Rough figures, taken from calculations and perturbed at random.

The value we adopt for the approximate HSE06 partitioning energy (bulk Si minus bulk Si0.75Ge0.25) of the Si-on-Si0.75Ge0.25(001) heterojunction with Be incorporated on an interfacial Ge or Si lattice site (areal density 1.66 × 10¹⁴ cm⁻²) (remark: the alloy is an ordered stand-in) is 0.23 eV.
In the approximate r2SCAN description of interstitial Cu at the In0.5Ga0.5P/GaAs(001) interface (areal density 1.56 × 10¹⁴ cm⁻²), the partitioning energy (bulk In0.5Ga0.5P minus bulk GaAs) is -0.23 eV.
The entry for substitutional Mn on the Ga or In site at the In0.5Ga0.5P/GaAs(001) heterointerface (areal density 1.56 × 10¹⁴ cm⁻²) records the approximate r2SCAN partitioning energy (bulk In0.5Ga0.5P minus bulk GaAs) as about -0.06 eV.
The table lists the approximate r2SCAN partitioning energy (bulk Al0.25Ga0.75As minus bulk GaAs) for substitutional Si on the Al or Ga site at the Al0.25Ga0.75As/GaAs(001) heterointerface (areal density 1.56 × 10¹⁴ cm⁻²) as about 0.0 eV.
